At the ML-HSE06 level, MnVNi5O12 (P-1) shows a predicted bandgap of 1.59 eV.
According to ML-r2SCAN+rVV10 with HSE06 band edges, Pm-3m ScF3(100) on Fm-3m LiI(100) has a VBM of ScF3 relative to LiI of -5.25 eV.
At the ML-HSE06, on the structure from r2SCAN level, manganese molybdenum sulfide (MnMo2S4) (C2/m) shows an electronic contribution to the relative permittivity at the HSE06 level of 11.7.
At the ML-r2SCAN level, the neutral silicon vacancy in silica (I4_1/amd) (μ_Si at the Si-rich limit) shows a ΔEf of 15.09 eV.
According to ML-r2SCAN, Al and Ti on each other's sites in Ti3AlGe (Pm-3m) (charge: 0) has a formation energy of a pair of neighbouring anti-site defects of 0.85 eV.
According to ML-r2SCAN, calcium nitride hydride (Fd-3m) has a shear modulus of 42.8 GPa.
According to ML-r2SCAN+rVV10, the neutral selenium vacancy in indium cobalt selenide (InCoSe) (P-3m1) (μ_Se at the Se-rich limit) has a ΔEf of 2.62 eV.
According to ML-r2SCAN+rVV10, Ga1 In3 P2 Sb2 (C2) has a bulk modulus B of 59 GPa.
At the ML-r2SCAN+U level, the neutral sulfur vacancy in Cu1 Lu1 O1 S1 (P4/nmm) (μ_S at the S-rich limit) shows a ΔEf of 2.91 eV.
According to ML-r2SCAN+rVV10, tetragonal V3B2(100)/cubic SrZrO3(110), lattice match 4 (remark: this method failed a lab check) has a separation work of 2.47 J/m2.
According to ML-HSE06, Tl2SeCl6 (Fm-3m) has an electronic contribution to the dielectric constant of 4.46.
According to ML-r2SCAN, ordered Sc0.25Al0.75N (I-42m) has a hole mass of 2.43 m0.
According to ML-r2SCAN, the (110) surface of MgCdZn2Si3As6S (P1) (from the bulk band edges) has a VBM depth below vacuum of 5.28 eV.
At the ML-r2SCAN level, CaMg2As2 (P-3m1) shows an electronic contribution to the dielectric constant of 7.69.
According to ML-r2SCAN+rVV10 with HSE06 band edges, the CsCl-type HoRh(100)/orthorhombic Ca2Ge(001) interface (remark: this method failed a lab check; 4f levels left out) has an Ec − EF at the interface of 0.72 eV.
At the ML-r2SCAN and r2SCAN+rVV10 level, yttrium copper manganese telluride (YCuMnTe3) (P-6m2) shows a static εr of 17.8.